Estimates, from a fitted model

# ML-estimated heat conductivity [W/(cm K)]
Ca<sub>15</sub>Mg<sub>3</sub>ScV<sub>3</sub>N<sub>18</sub> is 0.0296
Si<sub>0.9</sub>P<sub>0.1</sub> [Fd-3m] is 0.241
Gd<sub>6</sub>FeSb<sub>2</sub> is 0.0329
Ba<sub>5</sub>In<sub>3.4</sub>Al<sub>0.6</sub>Sb<sub>6</sub> is 0.0080
Pr(CuAs)<sub>2</sub> is 0.116
AlNbSn is 0.075
GeIr<sub>2</sub>S<sub>5</sub> is 0.086
Mg<sub>2</sub>InYSe<sub>5</sub> is 0.0145